Estimated by a model fitted to DFT

Calculations on the 1NN complex of the Cu_i defect with substitutional B on the Mo site in 2H-MoS2 with ML-HSE06 yield a neutral complex dissociation energy of 2.09 eV. Calculations on a nearest-neighbor pair of a Si atom at an interstitial site and a H atom at an interstitial site in c-Si with surrogate HSE06 yield a binding energy of the pair in charge state +1 of 2.53 eV. With estimated HSE06, we obtain for the V_Ga defect as a nearest neighbour of Li substituting for Ga in wurtzite GaN a binding energy (positive if they attract) (Li_Ga(-2) + v_Ga(-2) → Li_Ga–v_Ga(-4)) of -1.28 eV. Calculations on a single H interstitial directly beside an extra N atom between lattice sites in beta-Ga2O3 [C2/m] with ML-predicted HSE06 yield an energy gain upon H_i(+1) + N_i(-1) → H_i–N_i(0) of 1.53 eV. With ML-estimated HSE06, we obtain for Sb on Al's site next to Sc on Al's site in theta-Al2O3 a binding energy (positive if they attract) (Sb_Al(-2) + Sc_Al(0) → Sb_Al–Sc_Al(-2)) of 0.52 eV. With surrogate HSE06, we obtain for Si occupying one O site adjacent to B substituting for Hf in Hf0.5Zr0.5O2 in hafnia's polar orthorhombic form, with Hf and Zr in alternate (001) planes a binding energy (positive if they attract) (Fermi level at the conduction band's bottom) of 0.81 eV. With surrogate HSE06, we obtain for the first-neighbour pair formed by the Mn_i defect and N occupying one O site in bixbyite Y2O3 a binding energy (positive if they attract) (Fermi level at mid-gap) of 1.4 eV. With estimated HSE06, we obtain for Ti replacing a W atom next to a vacancy on the W site in bulk 2H-WSe2 a binding energy (positive if they attract) (between neutral defects) of 0.89 eV. Calculations on a vacant Hf site paired with a N interstitial in monoclinic HfO2 with ML-HSE06 yield a binding energy with pair and constituents neutral of 4.99 eV. With ML-HSE06, we obtain for a Zn atom occupying a Si site beside Zn on the Si site in orthorhombic Si2N2O a binding energy (positive if they attract) (Zn_Si(0) + Zn_Si(0) → Zn_Si–Zn_Si(0)) of 1.01 eV. With estimated HSE06, we obtain for the Ba-on-Ti substitution and interstitial Cu on neighbouring sites in tetragonal SrTiO3 a binding energy (positive if they attract) (Ba_Ti(-2) + Cu_i(+2) → Ba_Ti–Cu_i(0)) of 0.22 eV. With surrogate HSE06, we obtain for one Mo atom in place of a host Hf atom as a nearest neighbour of Na occupying one Si site in zircon-type HfSiO4 a binding energy associated with Mo_Hf(0) + Na_Si(-3) → Mo_Hf–Na_Si(-3) of 0.5 eV. With estimated HSE06, we obtain for a nearest-neighbor pair of interstitial O and Ti in place of one Ge atom in quartz-type GeO2 a fixed-charge binding energy (q = -1) of 0.58 eV. With estimated HSE06, we obtain for O replacing a Ga atom next to Zn at a Ga site in InGaZnO4 [P2/m] (an ordered alloy) a binding energy of the -2 complex of -0.08 eV. With ML-predicted HSE06, we obtain for La at an In site paired with an extra, interstitial P atom in zinc-blende InP a binding energy in the neutral charge state of 0.27 eV. Calculations on Re replacing a Si atom paired with a Sn atom occupying a Si site in α-quartz SiO2 with estimated HSE06 yield an energy gain upon Re_Si(0) + Sn_Si(-1) → Re_Si–Sn_Si(-1) of 0.8 eV. Calculations on an interstitial Cu atom and Se substituting for Si on neighbouring sites in zinc-blende SiGe (an ordered alloy) with ML-estimated HSE06 yield a binding energy (Fermi level at mid-gap) of 0.38 eV. Calculations on Ga on La's site next to interstitial C in rhombohedral LaAlO3 with ML-estimated HSE06 yield a pair binding energy for a Fermi level at the valence band's top of 1.38 eV. With estimated HSE06, we obtain for a complex of substitutional Na on the Al sublattice and a C atom at an interstitial site in wurtzite AlN [P63mc] a binding energy (attraction positive) for Na_Al(+1) + C_i(+2) → Na_Al–C_i(+3) of 3.37 eV. Calculations on the nearest-neighbour pair of Se substituting for N and the Co_i defect in h-BN with surrogate HSE06 yield a binding energy of the complex formed via Se_N(0) + Co_i(0) → Se_N–Co_i(0) of 1.86 eV. Calculations on the Zr_W-C_i pair in tungstenite (WS2) [P63/mmc] with ML-predicted HSE06 yield an energy lowering upon pairing, Zr_W(-1) + C_i(+1) → Zr_W–C_i(0) of 2.41 eV. Calculations on Bi on C's site next to interstitial Cl in diamond with ML-HSE06 yield a binding energy with the Fermi level at the valence band's top of -0.58 eV. Calculations on C on O's site next to Sr on La's site in hexagonal La2O3 [P-3m1] with surrogate HSE06 yield a binding energy (positive if they attract) (between neutral defects) of 2.87 eV. Calculations on the Br_O substitutional defect and Te at a site normally held by O side by side in bixbyite In2O3 with ML-HSE06 yield a binding energy (positive if they attract) (Fermi level at mid-gap) of 0.25 eV.